Estimated by a model fitted to DFT

| Compound | Space group | Case | Theory | Remark | Result |
|---|---|---|---|---|---|
| 4H-SiC | P6₃mc | copper–vacancy pair moving on the carbon sublattice, charge state -1 | ML-predicted DFT-r2SCAN | - | migration barrier 4.31 eV |
| wurtzite GaN | P6₃mc | complex formed by nitrogen-site silicon and gallium-site manganese | estimated DFT-HSE06 | - | E_bind ((Mn_Ga–Si_N)²⁻ from Mn_Ga⁻ + Si_N⁻, isolated defects minus complex) -0.4 eV |
| theta-Al₂O₃ | - | complex formed by interstitial chromium and aluminum-site lutetium | estimated DFT-HSE06 | - | E_bind ((Lu_Al–Crᵢ)⁺ from Lu_Al⁰ + Crᵢ⁺, isolated defects minus complex) 0.19 eV |
| monoclinic ZrO₂ | - | complex formed by oxygen-site fluorine and zirconium-site copper | ML-DFT-HSE06 | - | E_bind ((Cu_Zr–F_O)⁰ from Cu_Zr⁻ + F_O⁺, isolated defects minus complex) 0.73 eV |
| HfO2 | Pca21 | Re on Hf's site next to interstitial vanadium (V, which isn't a vacancy) | ML-predicted DFT-HSE06 | shallow levels aren't counted | (3−/4−) CTL above the VBM 5.39 eV |
| Si-I | - | complex formed by a substitutional antimony atom and a substitutional silver atom | surrogate DFT-HSE06 | - | E_bind (Fermi energy at the conduction band edge, isolated defects minus complex) 1.09 eV |
| α-BeO | - | complex formed by the beryllium vacancy and beryllium-site titanium | surrogate DFT-HSE06 | - | E_bind (neutral defects, isolated defects minus complex) 8.41 eV |
| InGaZnO₄ | P2/m | complex formed by oxygen-site silicon and gallium-site antimony, alloy with ordered site occupancy | ML-predicted DFT-HSE06 | shallow levels aren't counted | (2+/+) CTL above the VBM 1.64 eV |
| HfSiO₄ | I4₁/amd | complex formed by silicon-site yttrium and hafnium-site tin | ML-DFT-HSE06 | - | E_bind ((Sn_Hf–Y_Si)⁰ from Sn_Hf⁰ + Y_Si⁰, isolated defects minus complex) 0.48 eV |
| ceria (CeO2) | Fm-3m | C on Ce's site next to Ta on Ce's site | ML-DFT-HSE06 | - | E_bind ((C_Ce–Ta_Ce)⁴⁺ from C_Ce³⁺ + Ta_Ce⁺, isolated defects minus complex) 0.53 eV |
| ordered Hf₀.₅Zr₀.₅O₂ | Pc | complex formed by oxygen-site nitrogen and hafnium-site lithium, alloy with ordered site occupancy | estimated DFT-HSE06 | - | E_bind ((Li_Hf–N_O)²⁺ from Li_Hf⁻ + N_O³⁺, isolated defects minus complex) 3.93 eV |
| zinc-blende ZnSe | F-43m | complex formed by interstitial hydrogen and selenium-site carbon | ML-predicted DFT-HSE06 | - | E_bind ((C_Se–Hᵢ)⁰ from C_Se⁻ + Hᵢ⁺, isolated defects minus complex) 1.87 eV |
| h-BN | - | complex formed by boron-site niobium and boron-site cadmium | ML-estimated DFT-HSE06 | shallow levels aren't counted | (2+/+) CTL above the VBM 0.29 eV |
| beta-Si₃N₄ | P6₃/m | complex formed by interstitial sodium and nitrogen-site selenium | ML-estimated DFT-HSE06 | - | E_bind (neutral defects, isolated defects minus complex) 2.46 eV |
| rhombohedral LaAlO₃ | R-3c | complex formed by interstitial fluorine and oxygen-site carbon | ML-estimated DFT-HSE06 | shallow levels aren't counted | (5+/3+) CTL above the VBM 1.86 eV |
| zinc-blende GaAs | - | complex formed by gallium-site iron and arsenic-site carbon | estimated DFT-HSE06 | - | E_bind ((C_As–Fe_Ga)⁰ from C_As⁻ + Fe_Ga⁰ + h⁺, isolated defects minus complex) 0.05 eV |